ZnAl₆Mn₂ in C2/m, monoclinic
functional: ML-r²SCAN
log moment slope with log volume: 1.44

Y3RuO6 in R-3
functional: ML-r²SCAN
log moment slope with log volume: 0.15

CuCo₄Cr in P1, triclinic
functional: ML-r²SCAN
log moment slope with log volume: 1.20

Sr2MnZn2Ge2O2 in I4/mmm
functional: ML-r²SCAN
log moment slope with log volume: 0.31

TiCoZn3 in P-1
functional: ML-r²SCAN
log moment slope with log volume: 3.59

TaFeCoPd in Pmmm
functional: ML-r²SCAN
log moment slope with log volume: 1.61

ZrTiB₂Ir₉ in P4/nmm, tetragonal
functional: ML-r²SCAN
log moment slope with log volume: 5.23

Ge3MnS6 in Cmc21
functional: ML-r2SCAN+U
log moment slope with log volume: 0.06

Sr2MnIr3O12 in R-3m
functional: ML-r²SCAN
log moment slope with log volume: 0.78

IrRu₂V in Amm2, orthorhombic
functional: ML-r²SCAN
log moment slope with log volume: 8.30

MgSrMnSe3 in Pnma
functional: ML-r2SCAN+rVV10
log moment slope with log volume: 0.13

Cr3Co20B6 in Fm-3m
functional: ML-r²SCAN
log moment slope with log volume: 1.85

HfCuO₃ in P6₃mc, hexagonal
functional: ML-r2SCAN+U
log moment slope with log volume: 0.17

Sr₅Mn₃O₁₂Al in Cm, monoclinic
functional: ML-r2SCAN+U
log moment slope with log volume: 0.34

NiHfF6 in Fm-3m
functional: ML-r2SCAN+U
log moment slope with log volume: -0.01

BiFe₂As₃ in Pna2₁, orthorhombic
functional: ML-r²SCAN
log moment slope with log volume: 1.90

Co₂ReSi₃MoP₃ in P4/mmm, tetragonal
functional: ML-r²SCAN
log moment slope with log volume: 4.84

Cr₆CN₃ in P1, triclinic
functional: ML-r²SCAN
log moment slope with log volume: 1.69

Ca₃VO₈H₃ in P2₁/m, monoclinic
functional: ML-r2SCAN+U
log moment slope with log volume: 0.14

NiInTiCaO in Pm, monoclinic
functional: ML-r²SCAN
log moment slope with log volume: 3.34

FeNiBiO₅ in P1̄, triclinic
functional: ML-r2SCAN+U
log moment slope with log volume: 0.08

Hf₄Mn₂VTi in P2/m, monoclinic
functional: ML-r²SCAN
log moment slope with log volume: 1.43

TaCo2Ir in P4/mmm
functional: ML-r²SCAN
log moment slope with log volume: 2.73

Ga₄RhCoY₂ in Amm2, orthorhombic
functional: ML-r²SCAN
log moment slope with log volume: 3.86

Cr₂SnO₈ in P3̄, trigonal
functional: ML-r2SCAN+U+rVV10
log moment slope with log volume: 0.04

Mg₂CuBaF₈ in P1̄, triclinic
functional: ML-r²SCAN
log moment slope with log volume: 0.02

Pd₂IrNi in R3m, rhombohedral
functional: ML-r²SCAN
log moment slope with log volume: 1.78

In₈Ag₄Eu in I4/mmm, tetragonal
functional: ML-r²SCAN
log moment slope with log volume: 0.01

Ti5CuGa4 in P4/mmm
functional: ML-r²SCAN
log moment slope with log volume: 1.74

AlNi₅Nb in P4/mmm, tetragonal
functional: ML-r²SCAN
log moment slope with log volume: 4.57

Au₃PtCdMnGd in P3̄m1, trigonal
functional: ML-r²SCAN
log moment slope with log volume: 0.08

ordered Ru₂Al₀.₅Ga₂.₅ in P4/mmm, tetragonal
functional: ML-r²SCAN
log moment slope with log volume: 4.78